Crystal	Symmetry	System	Method	Ionization potential (IP) [eV]
Lu2SiS5	Imm2	(110) surface	ML-r²SCAN	6.49